Machine-learning estimates, not calculations

| formula | space group | system | theory | remark | result |
|---|---|---|---|---|---|
| monoclinic ZrO2 | - | Mg on Zr's site next to interstitial Mn | estimated HSE06 | shallow levels aren't counted | transition level for 0/-1 relative to the VBM 3.27 eV |
| InGaZnO4 | P2/m | nearest-neighbor pair of P replacing an O atom and Ca on the In site, an ordered alloy | ML-HSE06 | shallow levels aren't counted | +5/+4 charge-state transition energy above the VBM 0.23 eV |
| 4H-SiC | P63mc | As on Si's site next to Br on Si's site | surrogate HSE06 | shallow levels aren't counted | transition level above valence band (+4/+3) 0.21 eV |
| orthorhombic Si2N2O | - | Ga on Si's site next to Sc on Si's site | ML-HSE06 | shallow levels aren't counted | -1/-2 level relative to the VBM 2.04 eV |
| anatase TiO2 | - | nearest-neighbor pair of interstitial H and a Cl interstitial | ML-predicted HSE06 | shallow levels aren't counted | transition level for +1/0 relative to the VBM 3.1 eV |
| cubic Y2O3 | - | Ba on Y's site next to Fe on Y's site | ML-estimated HSE06 | shallow levels aren't counted | thermodynamic -1/-2 level above the valence band 3.44 eV |
| silicon | - | Te on the Si sublattice adjacent to the Hf-on-Si substitution | ML-estimated HSE06 | shallow levels aren't counted | ε(+2/+1) − E_V 0.69 eV |
| wurtzite GaN | - | single Ta atom replacing Ga with one C atom in place of a host Ga atom as its nearest neighbour | ML-estimated HSE06 | shallow levels aren't counted | position of the +1/0 level above the VBM 3.01 eV |
| rutile SnO2 | - | I at a site normally held by O in the first coordination shell of the In_Sn substitutional defect | ML-HSE06 | shallow levels aren't counted | transition level above valence band (+4/+2) 0.27 eV |
| tungstenite (WS2) | P63/mmc | Na_W-V_W pair | ML-estimated HSE06 | shallow levels aren't counted | transition level above valence band (-2/-3) 1.22 eV |
| cubic ZnSe | - | Cl on Se's site next to La on Zn's site | surrogate HSE06 | shallow levels aren't counted | ε(+2/0) referenced to the valence band edge 2.21 eV |
| wurtzite ZnO | - | interstitial Cu in the first coordination shell of In at a site normally held by Zn | ML-estimated HSE06 | shallow levels aren't counted | thermodynamic charge transition level (+3/+2) from the valence band 0.32 eV |
| wurtzite AlN | P63mc | P on N's site next to a vacancy of Al | ML-HSE06 | shallow levels aren't counted | 0/-1 thermodynamic level (from VBM) 2.61 eV |
| HfZrO4 | Pc | Zn occupying one Hf site and one P atom in place of a host Zr atom on neighbouring sites, an ordered alloy | ML-predicted HSE06 | shallow levels aren't counted | energy of the -1/-3 transition above the valence band top 4.63 eV |
| polar orthorhombic HfO2 | - | nearest-neighbour pair of substitutional Li on the Hf site and the V_Hf defect | ML-predicted HSE06 | shallow levels aren't counted | -2/-3 level relative to the VBM 1.97 eV |
| bixbyite In2O3 | - | Na on In's site next to interstitial F | surrogate HSE06 | shallow levels aren't counted | transition level above valence band (-2/-3) 2.06 eV |
| hafnon, HfSiO4 | - | nearest-neighbour configuration of a single Ta atom replacing Si and Sn on the Hf sublattice | ML-HSE06 | shallow levels aren't counted | thermodynamic +1/-1 level above the valence band 4.64 eV |
| α-quartz SiO2 | - | nearest-neighbor pair of Zn on the Si site and Y in place of one Si atom | ML-estimated HSE06 | shallow levels aren't counted | ε(-1/-2) referenced to the valence band edge 3.19 eV |
| sapphire (Al2O3) | - | interstitial aluminum next to a H_i interstitial | ML-estimated HSE06 | shallow levels aren't counted | +2/0 charge-state transition energy above the VBM 6.91 eV |
| zinc-blende GaP | F-43m | Nb_Ga substitutional defect paired with one Zr atom in place of a host Ga atom at nearest-neighbour distance | surrogate HSE06 | shallow levels aren't counted | transition level above valence band (+2/+1) 0.69 eV |
| hexagonal La2O3 | - | nearest-neighbour configuration of Sc at a site normally held by La and the Ni interstitial | surrogate HSE06 | shallow levels aren't counted | position of the -1/-2 level above the VBM 5.04 eV |
| ZrSiO4 | I41/amd | one Zn atom in place of a host Zr atom and I substituting for O side by side | ML-HSE06 | shallow levels aren't counted | ε(+1/0) above the valence band maximum 1.36 eV |
| wurtzite BeO | - | F on O's site next to P on Be's site | ML-estimated HSE06 | shallow levels aren't counted | transition level above valence band (+4/+2) 2.19 eV |
| cubic GaSb | - | molybdenum in place of one gallium atom beside lanthanum on the gallium site | surrogate HSE06 | shallow levels aren't counted | (0/-1) level measured from the valence band maximum 0.64 eV |